Machine-learned estimates follow: all values approximate what the named method would give, and none is a calculation or measurement. Some random noise has been added.

For a system consisting of Pt occupying one Ge site and Al occupying one Ge site side by side in germanium, the estimated HSE06 binding energy (drop in energy from two distant neutral defects to one neutral pair) is 0.2 eV.
Turning to Ba at a site normally held by Sr adjacent to the Cl_O substitutional defect in SrTiO3 (I4/mcm) (remark: all defects neutral), the estimated HSE06 pair binding energy amounts to 1.3 eV.
Estimated HSE06 | a single H interstitial bound to the Al2V cluster in Si (Fd-3m) | trap binding energy (last interstitial only, all species neutral, positive if trapped) | 2.4 eV
Note that the estimated r2SCAN interface segregation energy (referenced to the dopant inside the semiconductor, negative if the best interface site attracts it) for the Sc3RuC4/Si(110) interface with Li at an interstitial site (remark: an idealized interface) is -0.91 eV.
Entry for La substituting for Zr as a nearest neighbour of the Cr-on-Zr substitution in ZrSiO4 (I41/amd): estimated HSE06 association energy (energy released on pairing, with all species neutral) = 0.9 eV.
Q: What is the estimated r2SCAN+rVV10 work of adhesion (energy per area to part the interface into relaxed surfaces, leaving the impurity where the energy is lower) for the Rh(001)-on-HfO2(101) (tetragonal zirconia structure) interface carrying C impurities at 1.3e15 cm⁻² (remark: this method failed a lab check: a work of adhesion's change between two substrates)? A: 0.4 J/m².
